# Neural-network predictions for materials that may not exist (not calculations)

* Nb3Pb/AlN(000-1): ML-r2SCAN meta-GGA specific interfacial energy 2.00 J/m2
* RhIn/Si(100), with segregated Er: ML-r2SCAN meta-GGA specific interfacial energy -0.32 J/m2
* PtGe/GaAs(110): ML-r2SCAN meta-GGA specific interfacial energy 0.75 J/m2
* WSi2/diamond(110): ML-r2SCAN meta-GGA specific interfacial energy 4.48 J/m2
* W/ZnO(000-1): ML-r2SCAN meta-GGA specific interfacial energy -0.02 J/m2
* ScAs/ZnO(10-10): ML-r2SCAN meta-GGA specific interfacial energy -1.57 J/m2
* ZrCr2/AlN(0001): ML-r2SCAN meta-GGA specific interfacial energy 1.77 J/m2
* Y3Au2/GaAs(110): ML-r2SCAN meta-GGA specific interfacial energy -1.29 J/m2
* ScAg4/AlN(000-1): ML-r2SCAN meta-GGA specific interfacial energy 1.55 J/m2
* Ta2Co/AlAs(001): ML-r2SCAN meta-GGA specific interfacial energy 1.09 J/m2
* Fe3Si/CdTe(110): ML-r2SCAN meta-GGA specific interfacial energy 2.15 J/m2
* TiPt8 on H-terminated diamond(001): ML-r2SCAN meta-GGA specific interfacial energy 1.88 J/m2